Rough figures, taken from calculations and perturbed at random

| compound | symmetry | system | functional | remark | result |
|---|---|---|---|---|---|
| α-Al₂O₃ | - | F–Hf complex (F_O–Hf_Al) | approximate hybrid DFT (HSE06) | some electrons of F_O–Hf_Al(-3) may be the host's own | (2−/3−) level relative to the valence band maximum 7.48 eV |
| β-Ga2O3 | C2/m | C on O's site next to Si on Ga's site | approximate hybrid DFT (HSE06) | - | (+/0) level relative to the valence band maximum 3.06 eV |
| cubic Y2O3 | Ia-3 | Zr on Y's site next to interstitial H | approximate hybrid DFT (HSE06) | - | (0/−) level relative to the valence band maximum 5.3 eV |
| zinc-blende GaAs | F-43m | Cu on Ga's site next to S on As's site | approximate hybrid DFT (HSE06) | - | (0/−) level relative to the valence band maximum 0.71 eV |
| 4H-SiC | - | carbon–silicon divacancy (V_C–V_Si) | approximate hybrid DFT (HSE06) | - | (2−/3−) level relative to the valence band maximum 2.94 eV |
| diamond (C) | - | S–Sn complex (S_C–Sn_C) | approximate hybrid DFT (HSE06) | - | (2+/+) level relative to the valence band maximum 2.13 eV |
| monoclinic HfO₂ | P2₁/c, No. 14 | C–Zr complex (C_O–Zr_Hf) | approximate hybrid DFT (HSE06) | - | (3+/+) level relative to the valence band maximum 2.87 eV |
| diamond cubic Si | Fd3̄m, No. 227 | Zn–Co complex (Zn_Si–Coᵢ) | approximate hybrid DFT (HSE06) | - | (0/−) level relative to the valence band maximum 0.03 eV |
| zinc blende SiGe | - | P–P complex (P_Ge–P_Ge), alloy with ordered site occupancy | approximate hybrid DFT (HSE06) | P_Ge–P_Ge can rearrange into a lower defect | (2+/+) level relative to the valence band maximum 1.02 eV |
| beta-Si₃N₄ | - | Zr substituting for Si | approximate hybrid DFT (HSE06) | some electrons of Zr_Si(-2) may be the host's own | (−/2−) level relative to the valence band maximum 4.99 eV |
| CaF₂ | Fm3̄m, No. 225 | fluorine divacancy (V_F–V_F) | approximate hybrid DFT (HSE06) | - | (+/0) level relative to the valence band maximum 7.44 eV |
| cubic InP | F4̄3m, No. 216 | N–Sn complex (N_P–Sn_In) | approximate hybrid DFT (HSE06) | - | (+/0) level relative to the valence band maximum 0.98 eV |
| HfZrO₄ | Pc, No. 7 | Mg–W complex (Mg_Hf–W_Hf), alloy with ordered site occupancy | approximate hybrid DFT (HSE06) | the host may rearrange around Mg_Hf–W_Hf(+2) | (2+/+) level relative to the valence band maximum 0.73 eV |
| rhombohedral perovskite LaAlO₃ | - | Sr substituting for La | approximate hybrid DFT (HSE06) | - | (0/−) level relative to the valence band maximum 0.14 eV |
| sinoite (Si₂N₂O) | - | F–vacancy complex (F_O–V_Si) | approximate hybrid DFT (HSE06) | F_O–v_Si(-3) may not be converged | (2−/3−) level relative to the valence band maximum 4.15 eV |
| α-quartz SiO₂ | P3₂21, No. 154 | Ge–Mg complex (Ge_Si–Mg_Si) | approximate hybrid DFT (HSE06) | - | (0/−) level relative to the valence band maximum 2.11 eV |